Properties predicted by machine learning for real and hypothetical materials (not simulated directly)

ML-r2SCAN gives Ca₁₄Sn₂TeSe₇Cl₁₆ in Cm an estimated bandgap of 2.26 eV.